formula, space group, case, method, remark, result
Rh4NiPt7, "R-3m, rhombohedral", -, ML-r2SCAN meta-GGA, -, plasma frequency 6.5 eV
TlTaW2Te6, P-62m, -, ML-r2SCAN+rVV10, -, shear modulus 22 GPa
LaSi on top of Ga2AsSb (110), -, -, ML-r2SCAN with HSE06 band edges, this method failed a lab check, electron barrier 0.1 eV
Sr3P4, "Fdd2, orthorhombic", Ge-for-P substitution, ML-DD-RSH-CAM, further charges may be stable, transition level above valence band (+1/0) 0.3 eV